| Crystal | Symmetry | Method | Bulk modulus B [GPa] |
|---|---|---|---|
| Ba-Sc-Ni-Ag compound Ba6Sc3NiAg2 | #14 | ML-DFT (r2SCAN) | 17 |